Machine-learning estimates, not calculations

1. C40-structured TaSi2(0001)/Mg(0001) interface: ML-predicted r2SCAN+rVV10 (remark: this method has passed no lab check, and failed one on pairs that react) interfacial cleavage energy 2.16 J/m^2